Estimates, from a fitted model

Update: LiGa₀.₄₉In₀.₅₁Te₂ ML-estimated band gap is 1.8 eV.

ML-estimated band gap of Ba₂P₂H₁₀CCl₂O₁₁ at 300 K: 5.71 electron volts

fwiw the ML-estimated band gap of N3SbSr2 is 1.67 eV

Among its properties, NaAgSiS₃ has an ML-estimated band-gap energy of 2.82 eV.

At ambient conditions the ML-estimated forbidden gap of Li₄.₃₇Ga₀.₈₀₁V₀.₀₈₉Sn₀.₂₄Se₄ is 2.39 electron volts.

Input parameters for CuGaSe₄: ML-estimated band gap = 1.2 electron volts

The material of interest, YbTa₀.₁Nb₀.₉O₄, has an ML-estimated band gap of 4.98 eV.

Actually the ML-estimated band gap E_g of Tl2S6As2Ge is 2.56 electron volts.

The standard ML-estimated band gap of Co₂.₉In₀.₁O₄ is 1.5 electron volts.

Worth remembering: NaDySe₂O₈ has an ML-estimated energy gap of 4.78 eV.

Ba₀.₆₇La₀.₂₂Ti₀.₃Sn₀.₇O₃ is characterized by a room-temperature ML-estimated band gap energy of 3.49 electronvolts.

Zn₃PbO₅ (room temperature) — ML-estimated band gap: 1.5 eV